Learned estimates of DFT results for materials that may not exist:

At the ML-r2SCAN level, NaBaTiTaO6 (R3m) shows a formation energy of -3.15 eV/atom.
According to ML-r2SCAN, Sc8Rh2Ga (Cm) has a formation energy of -0.51 eV/atom.
According to ML-r2SCAN, TiV2C3 (I4/mmm) has a formation energy of -0.69 eV/atom.
According to ML-r2SCAN, CuHg2AlTe4 (I-42m) has a formation energy of -0.30 eV/atom.